Formula; Space group; Method; Predicted band gap [eV]
tetragonal Al2 S5 Sr1 Zn1; I4/mcm; ML-HSE06 hybrid DFT; 3.57